| crystal | method | remark | electron barrier from the first layer into the second [eV] |
|---|---|---|---|
| β-In0.5Al0.5GaO3/β-Ga1.5Al0.5O3 interface on a (010) β-Al0.5Ga1.5O3 substrate | an ML model of a dielectric-dependent hybrid+SOC | this method failed a lab check | 0.67 |